# Predictions of a model fitted to DFT for known or invented materials

ML-r²SCAN gives La(HCO2)3 (space group R3m, No. 160) an ε_∞ of 2.88.
ML-r²SCAN gives TaWIn6 (space group P4/mmm) a bulk elastic modulus of 101 GPa.
an ML model of a dielectric-dependent hybrid with spin–orbit coupling predicts that β-Al0.5In0.25Ga1.25O3/β-Al0.75Ga1.25O3 on β-Al0.5Ga1.5O3(010) (remark: this method failed a lab check) has a band offset CBM(β-Al0.75Ga1.25O3) − CBM(β-Al0.5In0.25Ga1.25O3) of 0.60 eV.
ML-HSE predicts that v_Ge in SnGe7Te8 (space group R3m, No. 160) (remark: further charges may be stable) has an acceptor ionization energy (0/-) of 0.00 eV.
ML-r²SCAN gives RbAuTe2 (space group P4/mbm, No. 127) an electron band mass of 0.53 mₑ.
ML-r²SCAN gives Na3MnCr2O6 (space group C2/m, No. 12) an ε_∞ of 4.29.
ML-HSE gives CsMoO2F3 (space group Imma) an ε_∞ of 2.43.
ML-r2SCAN and HSE06 gives CaZrF6 (space group R-3) a low-frequency dielectric constant of 5.71.